Estimates, from a fitted model

compound | ML-estimated atomic volume [Å³]
Fe0.2Ga0.8HCl2: 21.7
O₄Se₃Sr₄: 20.9
Pt₂P (platinum phosphide): 15.04
Sr₃H₁₀C₂S₄P₂O₁₂: 12.24
Yb2CuSi2S2O14: 12.61
K₃TeO₃F: 19.78
La₄VW₂Cl₉O₁₀: 18.31
Ta₂Bi₂Pb₃O₁₁ (tantalum bismuth lead oxide): 15.10
Na₂H₃C₆SFN₄: 12.90
HgSe₃ (mercury selenide): 26.9
Sr2SiB5H5O14: 9.61
TiH₂WO₆: 11.47
GdZn₃Fe₄O₁₂ (gadolinium zinc iron oxide): 10.24
AgVBP2HO9: 10.97
IF₃: 17.30
CsNi₂Se₃ (cesium nickel selenide): 25.9